compound, symmetry, theory, result
BaZn3Al2 intermetallic, Pnma, ML-r²SCAN, plasma frequency ωp 3.09 eV
Ca4Zn2Ga2PtRh, C2/m, ML-r²SCAN, plasma frequency ωp 3.42 eV
TiCr14Pt intermetallic, Cmmm, ML-r²SCAN, plasma frequency ωp 2.33 eV
Ca2RuIrZn intermetallic, Imm2, ML-r²SCAN, plasma frequency ωp 4.26 eV
Au5Ge2As3, Cm, ML-r2SCAN+rVV10, plasma frequency ωp 3.60 eV
SrYPd4 intermetallic, F-43m, "ML-r2SCAN, from the Fermi surface", mean plasma frequency 3.85 eV
Mg5Sc5AlGa7Ag4, P-31m, ML-r²SCAN, plasma frequency ωp 3.39 eV
Y2MnFe intermetallic, Pnma, ML-r²SCAN, plasma frequency ωp 1.51 eV
Sr3La2Y5Ga3 intermetallic, P-4m2, ML-r²SCAN, plasma frequency ωp 1.59 eV
CrMn3As4 (chromium manganese arsenide), Pm, ML-r²SCAN, plasma frequency ωp 2.78 eV
BaCuGe (barium copper germanide), P-6m2, ML-r²SCAN, plasma frequency ωp 4.17 eV
TiPtCuZn, F-43m, ML-r²SCAN, plasma frequency ωp 3.98 eV
Rh2Sn3, Fdd2, ML-r²SCAN, plasma frequency ωp 3.04 eV
ZrSc8Ga3Cu4 intermetallic, I-4m2, ML-r²SCAN, plasma frequency ωp 2.22 eV
Sr2Sc3Ga2Sn15 intermetallic, Imma, ML-r²SCAN, plasma frequency ωp 3.52 eV
Mg4Ni2Cu3 intermetallic, P-3m1, ML-r²SCAN, plasma frequency ωp 6.20 eV
Mg2Ga9Sn intermetallic, P4/mmm, ML-r²SCAN, plasma frequency ωp 8.61 eV
Zr4Nb3 intermetallic, P21/m, ML-r²SCAN, plasma frequency ωp 3.37 eV
LaCu2ZnCr intermetallic, P4/nmm, ML-r²SCAN, plasma frequency ωp 3.01 eV
Ba2Pd4NiGa3 intermetallic, P-4m2, ML-r²SCAN, plasma frequency ωp 3.48 eV
La2GeBi, Cmcm, ML-r2SCAN+rVV10, plasma frequency ωp 2.21 eV
Lu3La3Ga2Si (lutetium lanthanum gallium silicide), P-62m, ML-r²SCAN, plasma frequency ωp 1.98 eV
YPt2IrGa2 intermetallic, Cmmm, ML-r²SCAN, plasma frequency ωp 5.03 eV
Ag5Zn7 intermetallic, C2/m, ML-r²SCAN, plasma frequency ωp 7.62 eV